Predictions of a model fitted to DFT for real and hypothetical materials (not calculations).

Cd9Zn6Ge5O25 (-111) (P-1) | ML-r2SCAN | surface energy: 0.87 J m-2
Ge channel with an a-Al0.7Nb0.3O1.8 dielectric | ML-r2SCAN with hybrid band edges (remark: a learned potential made the glass; this method failed a lab check) | conduction band offset (Al0.7Nb0.3O1.8 relative to Ge): 1.87 eV
PdRuZr2Sb2 (I-42d) | ML-r2SCAN | high-frequency dielectric constant: 16.7
amorphous C35Al27Hf19Ti19 oxide | ML-r2SCAN+rVV10 (remark: a learned potential made the glass) | mass density ρm: 4.54 g/cm^3